# Surrogate-model predictions for known or invented materials

an ML model of the study of a defect (r2SCAN, against HSE06's band edges) run on monoclinic Ga3InO6 in Cm, no. 8, interstitial palladium (remark: further charges may be stable) finished: E_form (mid-gap Fermi level, growth conditions favoring the defect) = 1.58 eV
ML-r2SCAN with HSE06 band edges run on tetragonal MgAg2GeS4 in I-4, no. 82, nitrogen replacing sulfur, growth conditions giving the lowest defect formation energy (remark: further charges may be stable) finished: formation energy with the Fermi level at midgap = 2.82 eV
ML-r2SCAN with HSE06 band edges run on rhombohedral SrB2TeO6 in R-3, no. 148, interstitial oxygen, growth conditions giving the lowest defect formation energy (remark: further charges may be stable) finished: formation energy with the Fermi level at midgap = 0.59 eV
ML-r2SCAN with HSE06 band edges run on cubic Zn7Si4 in Fm-3m, no. 225, zinc-site vacancy, growth conditions giving the lowest defect formation energy (remark: further charges may be stable) finished: formation energy with the Fermi level at midgap = 0.26 eV
ML-r2SCAN with HSE06 band edges run on monoclinic SnLa2O5 in Cm, no. 8, interstitial tin, growth conditions giving the lowest defect formation energy (remark: further charges may be stable) finished: formation energy with the Fermi level at midgap = 0.60 eV
an ML model of the study of a defect (r2SCAN+rVV10, against HSE06's band edges) run on InAl3Sb4 in P-43m, Mn on Al's site (remark: further charges may be stable) finished: E_form (mid-gap Fermi level, growth conditions favoring the defect) = 0.41 eV
ML-r2SCAN+rVV10 with HSE06 band edges run on tetragonal LaPS4 in I41/acd, no. 142, titanium replacing lanthanum, growth conditions giving the lowest defect formation energy (remark: further charges may be stable) finished: formation energy with the Fermi level at midgap = 1.48 eV
ML-r2SCAN with HSE06 band edges run on tetragonal Ga4C2SeS in I-4, no. 82, sulfur-site vacancy, growth conditions giving the lowest defect formation energy (remark: further charges may be stable) finished: formation energy with the Fermi level at midgap = 1.94 eV
ML-r2SCAN with HSE06 band edges run on CaSc2S4 in Pnma, Li on Ca's site, in the growth that favours it most (remark: further charges may be stable) finished: formation energy with the Fermi level at midgap = 0.28 eV
ML-r2SCAN with HSE06 band edges run on SnTaNbO6 in Cm, Nb vacancy, in the growth that favours it most (remark: further charges may be stable) finished: formation energy with the Fermi level at midgap = 2.87 eV
an ML model of the study of a defect (r2SCAN, against HSE06's band edges) run on cubic Ag3Ge5P6 in I-43m, no. 217, interstitial hydrogen (remark: further charges may be stable) finished: E_form (mid-gap Fermi level, growth conditions favoring the defect) = 1.47 eV
an ML model of the study of a defect (r2SCAN, against HSE06's band edges) run on monoclinic Al2Ga2Sb3As in C2, no. 5, interstitial hydrogen (remark: further charges may be stable) finished: E_form (mid-gap Fermi level, growth conditions favoring the defect) = 1.67 eV
ML-r2SCAN with HSE06 band edges run on monoclinic Ge6Te4Pb4Se5S6 in Cm, no. 8, sulfur-site vacancy, growth conditions giving the lowest defect formation energy (remark: further charges may be stable) finished: formation energy with the Fermi level at midgap = 0.79 eV
ML-r2SCAN+rVV10 with HSE06 band edges run on cubic InSb in F-43m, no. 216, magnesium replacing indium, growth conditions giving the lowest defect formation energy (remark: further charges may be stable) finished: formation energy with the Fermi level at midgap = 0.40 eV
an ML model of the study of a defect (r2SCAN+rVV10, against HSE06's band edges) run on monoclinic Hf3Lu8Se18 in Cm, no. 8, interstitial hydrogen (remark: further charges may be stable) finished: E_form (mid-gap Fermi level, growth conditions favoring the defect) = 1.20 eV
ML-r2SCAN+rVV10 with HSE06 band edges run on Zn4SSe3 in P-43m, Li on Zn's site, in the growth that favours it most (remark: further charges may be stable) finished: formation energy with the Fermi level at midgap = -0.03 eV
an ML model of the study of a defect (r2SCAN, against HSE06's band edges) run on hexagonal SrO in P63/mmc, no. 194, interstitial hydrogen (remark: further charges may be stable) finished: E_form (mid-gap Fermi level, growth conditions favoring the defect) = 1.04 eV
ML-r2SCAN with HSE06 band edges run on monoclinic NbNa3O4 in C2/m, no. 12, interstitial niobium, growth conditions giving the lowest defect formation energy (remark: further charges may be stable) finished: formation energy with the Fermi level at midgap = 0.37 eV
ML-r2SCAN+rVV10 with HSE06 band edges run on cubic MgTe in F-43m, no. 216, lithium replacing magnesium, growth conditions giving the lowest defect formation energy (remark: further charges may be stable) finished: formation energy with the Fermi level at midgap = 0.16 eV
an ML model of the study of a defect (r2SCAN, against HSE06's band edges) run on cubic Ta2Ca2O7 in Fd-3m, no. 227, interstitial gallium (remark: further charges may be stable) finished: E_form (mid-gap Fermi level, growth conditions favoring the defect) = 1.59 eV
ML-r2SCAN+rVV10 with HSE06 band edges run on orthorhombic Sb2S3 in Pnma, no. 62, sulfur-site vacancy, growth conditions giving the lowest defect formation energy (remark: further charges may be stable) finished: formation energy with the Fermi level at midgap = 0.68 eV
an ML model of the study of a defect (r2SCAN, against HSE06's band edges, with one trapped carrier's self-interaction removed) run on orthorhombic Sc2Se3 in Fddd, no. 70, phosphorus replacing selenium (remark: further charges may be stable) finished: E_form (mid-gap Fermi level, growth conditions favoring the defect) = 1.07 eV
an ML model of the study of a defect (r2SCAN, against HSE06's band edges) run on orthorhombic GaMg2SbN4 in Pmn21, no. 31, silicon replacing gallium (remark: further charges may be stable) finished: E_form (mid-gap Fermi level, growth conditions favoring the defect) = 0.10 eV
ML-r2SCAN with HSE06 band edges run on orthorhombic ZnDy2S4 in Pnma, no. 62, zirconium replacing dysprosium, growth conditions giving the lowest defect formation energy (remark: further charges may be stable) finished: formation energy with the Fermi level at midgap = -0.10 eV